These calculated values have been blurred a little, so none is exact

| Formula | Symmetry | System | Theory | Remark | Migration energy (Em) parallel to [1 1 0] [eV] |
|---|---|---|---|---|---|
| HfO2 | P21/c | La_{i} migration, monoclinic, q = +3 | approximate r2SCAN | In r2SCAN a form with the displaced host atom further from the guest, or the host further rearranged, lies up to 0.1 eV below the lowest compact form | 1.73 |